A fitted model's guesses for known or invented materials (not simulated directly)

Crystal, Space group, Functional, γ_surf [J/m²]
(001)-oriented Mg₈PdCu₂ surface, "P4/mmm, No. 123", ML-DFT-r2SCAN, 0.91